Estimated by a model fitted to DFT

Calculations on a complex of P at a Si site and a C_i interstitial in α-quartz SiO2 with surrogate HSE06 yield a pair binding energy (P_Si(+1) + C_i(-1) → P_Si–C_i(0)) of 2.3 eV.
With ML-estimated HSE06, we obtain for the nearest-neighbour configuration of a single Al atom replacing Zn and substitutional As on the O site in wurtzite ZnO a binding energy of the complex formed via Al_Zn(+1) + As_O(0) → Al_Zn–As_O(+1) of 0.05 eV.
With surrogate HSE06, we obtain for one Ni atom in an interstitial position directly beside the Zr-on-Hf substitution in monoclinic HfO2 a binding energy of the -2 complex of 0.34 eV.
Calculations on a complex of Ga replacing a Zr atom and Te on the O site in Hf0.5Zr0.5O2 in hafnia's polar orthorhombic form, with Hf and Zr in alternate (001) planes with estimated HSE06 yield a complex binding energy, Ga_Zr(-1) + Te_O(0) → Ga_Zr–Te_O(-1) of 1.22 eV.
Calculations on a nearest-neighbor pair of a Nb_Al substitution and Ag at an Al site in wurtzite AlN with ML-estimated HSE06 yield a binding energy when E_F lies at the conduction band's bottom of 0.03 eV.
With ML-HSE06, we obtain for Ba on In's site next to Y on In's site in zinc-blende InP an energy gain upon Ba_In(0) + Y_In(0) → Ba_In–Y_In(0) of 0.04 eV.
Calculations on a pair made of Sr substituting for Zr and vanadium in an interstitial position in baddeleyite (ZrO₂) with estimated HSE06 yield a pairing energy (positive if bound) for Sr(Zr)[0] + vanadiumᵢ[3+] ⇌ (Sr(Zr)–vanadiumᵢ)[3+] of 0.39 eV.
Calculations on a complex of an oxygen atom occupying a nitrogen site and zinc substituting for silicon in beta-Si3N4 (space group P63/m) with estimated HSE06 yield an association energy for O_N(-1) + Zn_Si(-2) → O_N–Zn_Si(-3) of -0.65 eV.
Calculations on Si substituting for O and one Si atom in place of a host Ga atom on neighbouring sites in β-Ga2O3 with ML-predicted HSE06 yield a binding energy evaluated at the conduction band's bottom of 1.25 eV.
Calculations on Be substituting for In paired with the O interstitial at nearest-neighbour distance in bixbyite In2O3 (space group Ia-3) with ML-estimated HSE06 yield a binding energy of the pair in charge state +1 of 1.77 eV.
Calculations on the S_O-K_i pair in quartz-type GeO2 with ML-estimated HSE06 yield an equilibrium binding energy at the host's own trapped hole's level of -0.96 eV.
With ML-estimated HSE06, we obtain for a Zn_Si substitution beside Mg in place of one Si atom in 4H-SiC a binding energy associated with Mg_Si(0) + Zn_Si(-1) → Mg_Si–Zn_Si(-1) of 0.39 eV.
With ML-estimated HSE06, we obtain for iron in place of one gallium atom next to an extra, interstitial gallium atom in wurtzite GaN (space group P63mc) a pair binding energy for a Fermi level at the valence band's top of 1.03 eV.
With estimated HSE06, we obtain for interstitial Li next to interstitial Si in diamond cubic Si (space group Fd-3m) a fixed-charge binding energy for Li_i(+1) + Si_i(-1) + e⁻ → Li_i–Si_i(-1) of 1.42 eV.
Calculations on a single O atom replacing Al next to H at an interstitial site in alpha-Al2O3 (space group R-3c) with ML-estimated HSE06 yield a binding energy of the -5 complex of 1.15 eV.
With ML-HSE06, we obtain for As on Ge's site next to Zn on Ge's site in Ge-I a reaction energy gain for As_Ge(+1) + Zn_Ge(-2) → As_Ge–Zn_Ge(-1) of 0.87 eV.
With estimated HSE06, we obtain for a complex of As on the Hf site and N substituting for O in hafnon, HfSiO4 a pair binding energy for a Fermi level at the valence band's top of -0.93 eV.
Calculations on substitutional Nb on the Ga site directly beside Si at a site normally held by Sb in zinc-blende GaSb with surrogate HSE06 yield a binding energy of the pair in charge state -1 of 0.01 eV.
Calculations on an interstitial Cl atom immediately neighbouring Nb on the Zn sublattice in zinc-blende ZnS with ML-HSE06 yield a defect-pair binding energy for Nb_Zn(+1) + Cl_i(-1) → Nb_Zn–Cl_i(0) of 0.93 eV.
With surrogate HSE06, we obtain for C on N's site next to Nb on Si's site in sinoite (Si2N2O) a binding energy (positive if they attract) (between neutral defects) of 2.01 eV.
Calculations on Ga on B's site next to interstitial Cl in c-BN with ML-predicted HSE06 yield a neutral-state association energy of 0.54 eV.
With ML-predicted HSE06, we obtain for substitutional Ga on the Al sublattice next to an extra, interstitial Na atom in zinc-blende AlAs (space group F-43m) a binding energy of the neutral pair of 0.06 eV.
With ML-predicted HSE06, we obtain for Ca on Mg's site next to F on O's site in MgO (space group Fm-3m) a Fermi-level-dependent binding energy at the valence band's top of 0.03 eV.